Compound, Theory, Shortest distance across [Å]
P-421m BaTe3(100) on I4/mmm Ca4Bi2O(001), ML-r²SCAN+rVV10, 3.01
HoMg(100) (Pm-3m)/MnS(100) (Fm-3m) junction, ML-r²SCAN+rVV10, 2.66
Fm-3m Rb2S(110) on Fm-3m LiF(100), ML-r²SCAN+rVV10, 2.61
Sb2Te3(0001) (R-3m)/Ag2BaS2(0001) (P-3m1) junction, ML-r²SCAN+rVV10, 2.88
Pnma ScAlO3(001) on P-4m2 HgCdTe2(100) [zincblende (110)], ML-r²SCAN+rVV10, 2.25
"TbMg(110) (Pm-3m)/GaAs(100) (F-43m) junction, lattice match 2", ML-r²SCAN+rVV10, 2.67
Fm-3m Ar(100) on Cmcm KCuO2(110), ML-r²SCAN+rVV10, 3.38
MoO2(100) (P4_2/mnm)/NdScO3(100) (Pnma) junction, ML-r²SCAN+rVV10, 1.89
Cmcm ZrSi2(010) on R-3c ZnCO3(10-14), ML-r²SCAN+rVV10, 2.12
Mo5Ge3(110) (I4/mcm)/Ga2O3(100) (C2/m) junction, ML-r²SCAN+rVV10, 2.12
Sm2O2Te(101) (I4/mmm)/GeSe(100) (Pnma) junction, ML-r²SCAN+rVV10, 2.42
MgF2(110) (P4_2/mnm)/WGa3(101) (I4/mmm) junction, ML-r²SCAN+rVV10, 2.13
ThNi2(0001) (P6/mmm)/Te2SO7(010) (Pmn2_1) junction, ML-r²SCAN+rVV10, 2.07
"WN(10-12) (P-6m2)/AlB(010) (Cmcm) junction, lattice match 3", ML-r²SCAN+rVV10, 2.27
Si3N4(10-10) (P31c)/LaYO3(110) (Pnma) junction, ML-r²SCAN+rVV10, 1.62
Fm-3m Ag(111) on Cmc21 Zn2PN3(100), ML-r²SCAN+rVV10, 2.45
NiAs(10-10) (P6_3/mmc)/Al2O3(0001) (R-3c) junction, ML-r²SCAN+rVV10, 2.46
Ni3S2(10-11) (R32)/CaSnO3(10-14) (R-3) junction, ML-r²SCAN+rVV10, 1.90
Pm-3m VTc(110) on Cmm2 V2MoO8(010), ML-r²SCAN+rVV10, 1.90
Pm-3m KMgF3(100) on Pnma TiSi(001), ML-r²SCAN+rVV10, 2.07
FeRh(100) (Pm-3m)/TiN(100) (Fm-3m) junction, ML-r²SCAN+rVV10, 2.03
Ti4O5(100) (I4/m)/CdF2(111) (Fm-3m) junction, ML-r²SCAN+rVV10, 1.88
PtSn(10-11) (P6_3/mmc)/ZrTe(10-11) (P-6m2) junction, ML-r²SCAN+rVV10, 2.65
I-42d AgInS2(110) on I-42d CuInSe2(110), ML-r²SCAN+rVV10, 2.34
P6/mmm LaCu2(0001) on F-43m InAs(111)A, ML-r²SCAN+rVV10, 2.50
InP(110) (F-43m)/SnO2(110) (P4_2/mnm) junction, ML-r²SCAN+rVV10, 2.05
TiO2(112) (I4_1/amd)/PtCoO2(01-12) (R-3m) junction, ML-r²SCAN+rVV10, 1.87
Pbam PbZrO3(001) on P4/nmm AgLaOS(001), ML-r²SCAN+rVV10, 2.27
TmAu(110) (Pm-3m)/ZrO2(210) (Pca2_1) junction, ML-r²SCAN+rVV10, 2.13
NiGe(011) (Pnma)/B6O(10-11) (R-3m) junction, ML-r²SCAN+rVV10, 1.96
Nb2Se3(10-1) (P2_1/m)/AgTaF6(102) (P4_2/mcm) junction, ML-r²SCAN+rVV10, 2.29
BaCu2O2(001) (I4_1/amd)/Mg2SiO4(100) (Pnma) junction, ML-r²SCAN+rVV10, 1.89